{"compound": "a-Se0.82Ge0.1Ga0.08", "method": "ML-r2SCAN+D3", "remark": "a learned potential made the glass", "formation energy [eV/atom]": -0.1}
{"compound": "Hg5TeS4", "space_group": "P3m1", "method": "ML-r2SCAN+rVV10", "bulk modulus [GPa]": 54}
{"compound": "Zr2CoPt", "space_group": "Amm2", "method": "ML-DFT (r2SCAN)", "plasma frequency [eV]": 3.1}
{"compound": "AlVAsO6", "space_group": "#102", "method": "ML-r2SCAN+U", "remark": "without LO-TO splitting", "highest zone-center phonon frequency [cm⁻¹]": 835}
{"compound": "Zr2MnInPt2S7", "space_group": "#164", "method": "ML-hybrid DFT (HSE06)", "predicted band gap [eV]": 0.0}
{"compound": "NaAlSi2O6", "space_group": "C2/c", "method": "ML-DFT (r2SCAN)", "mean electron effective mass [electron masses]": 0.4}
{"compound": "Cu/InGaAs2(001)", "method": "ML-DFT (r2SCAN)", "interface energy [J/m²]": 1.0}
{"compound": "a-Hf0.47Zr0.25Ta0.22Nb0.06O2.14", "method": "ML-r2SCAN with HSE06's shift", "remark": "a learned potential made the glass; this method failed a lab check", "predicted Tauc gap [eV]": 4.7}
{"compound": "a-Ta0.49Hf0.45Nb0.06O2.27", "method": "ML-r2SCAN+rVV10", "remark": "a learned potential made the glass", "formation energy [eV/atom]": -3.3}
{"compound": "Ti/4H-SiC(000-1)", "method": "ML-DFT (r2SCAN)", "interface energy [J/m²]": -1.5}
{"compound": "Sr2NpVO6", "space_group": "#65", "method": "ML-r2SCAN+U", "hole mass [m_e]": 4}
{"compound": "FrYZnSe3", "space_group": "#63", "system": "(130)-oriented surface", "method": "ML-r2SCAN+rVV10", "ionization potential [eV]": 4.9}